# ML estimates for materials that may not exist

Calculations on the (100) surface of Zr2MnRh (P4/mmm, tetragonal) with ML-r²SCAN yield a work function of 3.61 eV.
Calculations on the (10-10) surface of Ba3Li5Ge2Pt5 (P-31m, trigonal) with ML-PBEsol yield a work function of 2.35 eV.
With ML-r²SCAN+rVV10, we obtain for the (010) surface of BaSrZn3 (Cmcm) a work function of 2.41 eV.
Calculations on the (10-13) surface of HoRhTl (P63mc, hexagonal) with ML-r²SCAN yield a work function of 3.61 eV.
With ML-r²SCAN, we obtain for the (02-21) surface of Ta2V3Rh (R-3m, rhombohedral) a work function of 4.09 eV.
Calculations on the (111) surface of V4AlC2 (Cmcm) with ML-r²SCAN yield a work function of 4.11 eV.
With ML-r²SCAN, we obtain for the (010) surface of Sr3As5 (Cmcm, orthorhombic) a work function of 2.86 eV.
With ML-r²SCAN+rVV10, we obtain for the (0001) surface of U2W (P6/mmm, hexagonal) a work function of 3.84 eV.